Values estimated by a neural network for materials that may not exist:

* monoclinic CuK3B5O10 in P21, no. 4: ML-r2SCAN electronic band gap at the r2SCAN level without SOC 1.94 eV
* Y6Ge5Se2S18 in P-1: ML-r2SCAN electronic band gap at the r2SCAN level without SOC 1.89 eV
* InBi3Se3O3 in R3c: ML-r2SCAN electronic band gap at the r2SCAN level without SOC 1.21 eV
* NaCaNdF<sub>6</sub> in P3: ML-r2SCAN (remark: 4f levels left out) electronic band gap at the r2SCAN level without SOC 7.96 eV
* GaGeCO<sub>6</sub> in P-1: ML-r2SCAN electronic band gap at the r2SCAN level without SOC 3.06 eV
* Li3CoFeS4 in C2/c: ML-r2SCAN electronic band gap at the r2SCAN level without SOC 0.86 eV
* SrMg<sub>2</sub>As<sub>2</sub> in I4/mmm: ML-r2SCAN electronic band gap at the r2SCAN level without SOC 1.23 eV
* SrCa(OH)<sub>2</sub>Cl<sub>2</sub> in P3m1: ML-r2SCAN electronic band gap at the r2SCAN level without SOC 5.70 eV